# Values estimated by a neural network for possibly hypothetical materials (not simulated directly)

ML-HSE06 gives a Ba dopant on a Sr site (Ba_Sr) in SrTiSiO₅ (space group C2/c, no. 15) (remark: further charges may be stable) a trap level Et − Ev (1+/0) of 1.0 eV.